Machine-learning estimates, not calculations

LaAlO3, As interstitial, q = +3, rhombohedral / ML-r2SCAN / migration barrier 1.95 eV
ZrSiO4 (space group I41/amd), Cu-on-Si substitution next to Be at a site normally held by Zr / ML-predicted HSE06 (remark: shallow levels aren't counted) / ε(-3/-4) measured down from the conduction band edge 3.35 eV
germanium, -2 state of diffusing O interstitials / ML-estimated r2SCAN / activation energy for migration 1.22 eV
wurtzite GaN, missing nitrogen atom next to a gallium interstitial / surrogate HSE06 (remark: shallow levels aren't counted) / position of the +1/0 level above the VBM 2.59 eV